Estimated by a model fitted to DFT

We ran estimated r2SCAN+rVV10 on cubic CrN(100) grown on B1 MgO(100) and found that its work of separation is 3.12 J/m².
When tetragonal BiOCl(001) grown on trigonal La2O2S(01-11) is calculated with estimated r2SCAN+rVV10, the work of separation is 0.44 J/m².
When body-centered cubic V(110) grown on cubic ZrMo2(110) is calculated with estimated r2SCAN+rVV10, the work of separation is 4.76 J/m².
We ran estimated r2SCAN+rVV10 on face-centered cubic Pt(111) grown on orthorhombic YCuS2(100) (remark: this method failed a lab check: work of separation) and found that its work of separation is 1.87 J/m².
When monoclinic TaAs2(20-1) grown on cubic NaF(100) is calculated with estimated r2SCAN+rVV10 (remark: this method failed a lab check: work of separation), the work of separation is 0.31 J/m².
We ran estimated r2SCAN+rVV10 on hexagonal Zr(10-10) grown on orthorhombic PtGeSe(100) (remark: this method failed a lab check: work of separation) and found that its work of separation is 3.35 J/m².
When cubic VH2(111) grown on tetragonal NbAs(101) is calculated with estimated r2SCAN+rVV10, the work of separation is 2.29 J/m².
When tetragonal Ti4O5(100) grown on hexagonal WB2(0001) is calculated with estimated r2SCAN+rVV10, the work of separation is 3.7 J/m².
When P4/nmm ZrS(001) on C2/m As2Te3(201) is calculated with estimated r2SCAN+rVV10 (remark: this method failed a lab check: work of separation), the work of separation is 0.46 J/m².
When orthorhombic Ti3B4(001) grown on monoclinic TaSe3(001) is calculated with estimated r2SCAN+rVV10, the work of separation is 2.15 J/m².
When cubic antiperovskite K3OI(100) grown on cubic CsPbCl3(100) is calculated with estimated r2SCAN+rVV10, the work of separation is 1.19 J/m².
We ran estimated r2SCAN+rVV10 on P63/mmc Ti3AlC2(0001) on C2/c SrAl4O7(100) (remark: this method failed a lab check: work of separation) and found that its work of separation is 2.1 J/m².
We ran estimated r2SCAN+rVV10 on body-centered cubic Ta(100) grown on tetragonal BaTiO3(100) (remark: this method failed a lab check: work of separation) and found that its work of separation is 3.03 J/m².
When Fm-3m TiC(100) on R3c Ag3AsS3(11-20) is calculated with estimated r2SCAN+rVV10 (remark: this method failed a lab check: work of separation), the work of separation is 1.02 J/m².
When P63/mmc Sr(10-11) on Fm-3m NiSi2(111) is calculated with estimated r2SCAN+rVV10, the work of separation is 2.08 J/m².
When P4/mmm MnIr(101) on Pm-3m RuAl(110) is calculated with estimated r2SCAN+rVV10, the work of separation is 4.42 J/m².
When Al3Sc(111) on ReB2(10−10) (rhenium diboride structure) is calculated with estimated r2SCAN+rVV10 (remark: this method has passed no lab check, and failed one on pairs that react), the work of separation is 4.26 J/m².
We ran estimated r2SCAN+rVV10 on cubic CoSi(111) grown on TiO2(101) (P42/mnm) (remark: this method failed a lab check: work of separation) and found that its work of separation is 1.61 J/m².
When C49 ZrSi2(010) grown on cubic RuAl(100) is calculated with estimated r2SCAN+rVV10, the work of separation is 6.49 J/m².
When cubic Mg2Sn(110) grown on chalcopyrite AgAlTe2(101) is calculated with estimated r2SCAN+rVV10, the work of separation is 0.8 J/m².
We ran estimated r2SCAN+rVV10 on R-3m PtTe(0001) on Fddd TiGe2(111) and found that its work of separation is 0.67 J/m².
When a film of Sb(0001) on MgB-terminated aluminium diboride-type MgB2(10−14) is calculated with estimated r2SCAN+rVV10 (remark: this method has passed no lab check, and failed one on pairs that react), the work of separation is 0.91 J/m².
When MgCu2-type NdPt2(111) grown on cubic PbTe(100) is calculated with estimated r2SCAN+rVV10 (remark: this method failed a lab check: work of separation), the work of separation is 1.73 J/m².
When P4/nmm LaOF(001) on P63/mmc WS2(0001) is calculated with estimated r2SCAN+rVV10, the work of separation is 0.44 J/m².